Machine-learning estimates, not calculations

Compound & Theory & Remark & W_sep [J/m^2] \\
\hline
PdGe(011)/Tc(10-10) junction & surrogate r²SCAN+rVV10 & - & 3.16 \\
cubic ZnS(111)B/SnSb2Te4(0001) junction & surrogate r²SCAN+rVV10 & - & 0.34 \\
LaRu2(100)/AlP(100) junction & surrogate r²SCAN+rVV10 & this method failed a lab check: work of separation & 3.61 \\
Ni3B(010)/LaGa2(0001) junction & surrogate r²SCAN+rVV10 & - & 3.92 \\
Tl(0001) on top of V-ended SrVO3(001) & surrogate r²SCAN+rVV10 & this method has passed no lab check, and failed one on pairs that react & 0.7 \\
AuZn(110)/fcc Co(110) junction & surrogate r²SCAN+rVV10 & - & 3.22 \\
cubic ZrO2(111)/CuGaS2(110) junction & surrogate r²SCAN+rVV10 & - & 0.91 \\
AuZn(110)/CuAl2(211) junction & surrogate r²SCAN+rVV10 & - & 2.29 \\
TaNi2(110)/NbRh3(110) junction & surrogate r²SCAN+rVV10 & - & 5.02 \\
HgIn(10-14)/ilmenite-type CaSnO3(01-12) junction & surrogate r²SCAN+rVV10 & this method failed a lab check: work of separation & 0.88 \\
P63/mmc Ti3Al(10-10) on Immm Li2PdO2(001) & surrogate r²SCAN+rVV10 & this method failed a lab check: work of separation & 3.6 \\
Au(111)/NiTiO3(0001) junction & surrogate r²SCAN+rVV10 & this method failed a lab check: work of separation & 1.17 \\
SrF2(110)/orthorhombic CsPbBr3(010) junction & surrogate r²SCAN+rVV10 & - & 0.5 \\
InP(110)/Ca2Ta2O7(110) junction & surrogate r²SCAN+rVV10 & - & 0.44 \\
Co2AlSi2(0001)/ScAlN2(010) [wurtzite (10-10)] junction & surrogate r²SCAN+rVV10 & this method failed a lab check: work of separation & 2.25 \\
Cr3C(010)/InF3(01-12) junction & surrogate r²SCAN+rVV10 & this method failed a lab check: work of separation & 2.26 \\